Estimates, from a fitted model

# ML-estimated effective mass of electrons [free electron masses]; ML-estimated thermal conductivity κ [W/(m K)]; ML-estimated enthalpy of formation [eV/at.]; ML-estimated shear modulus [GPa]; ML-estimated Debye θ [K]
In0.6Ga1.4O3, 0.247 11 -2.15 73 498
SeBr2 (selenium dibromide) (P2_1/c, monoclinic), 1.22 1.0 -0.21 5.8 118
Zn0.04Cd1.41In1.1Sn0.45O4, 0.195 3.8 -1.69 53 366
Cd1.45Tb1.05Nd0.05Sn0.45O4, 0.348 1.7 -2.46 55 369
Lu2Zr5O13, 2.00 2.7 -3.84 90 506
FeBiZn3Cl6, 9.9 0.79 -1.15 12 186
Nd6SO11, 1.28 1.8 -3.40 53 380
Cd2Si, 0.155 7.4 0.02 33 273
BiKS6, 1.00 0.9 -0.45 12 194
RbBi3Te5, 0.141 0.76 -0.36 15 148
Hf0.75Si0.25O2, 1.77 4.6 -3.67 90 476
MgCr2Se4, 0.486 3.3 -0.93 27 266
Cd0.1Hg0.9Te, 0.0293 0.9 -0.20 14 138
Al0.84Ga0.16N, 0.342 24 -1.50 120 859
Pb0.7Sn0.3S, 0.157 0.69 -0.50 26 204
YZn2GaO5, 0.333 8 -2.52 57 465
BeGeAs2, 0.352 37 -0.21 55 410
Ge0.18In1.1O4Sn0.27Sr1.45, 0.369 2.0 -2.49 54 396
GeN, 0.445 51 -0.18 60 433
LiTl2Cl3, 0.489 0.42 -1.35 7.6 143
Te0.85Se0.15O2, 1.37 1.3 -1.07 21 243
BiCl (C2/m), 0.273 1.2 -0.64 7.5 116
Cd1.45In0.935Sb0.165Ti0.45S4, 0.66 0.9 -0.83 21 240
K2SBr6, 0.482 0.71 -0.91 7.8 150
Cd1.45In1.1Sn0.423Ti0.027O4, 0.202 3.6 -1.69 52 364
Sm0.2Pr0.8N, 0.254 2.5 -1.66 77 388
Cd1.07In1.1Cu0.38Sn0.45O4, 0.278 2.9 -1.63 50 370
ordered Al0.25In0.75As, 0.0501 7.1 -0.37 32 267
Sn0.54Pb0.46Se, 0.077 0.9 -0.46 25 186
ScInZn3O6, 0.314 11 -2.31 54 453
Cd0.09Hg0.91Te, 0.0292 1.0 -0.19 14 138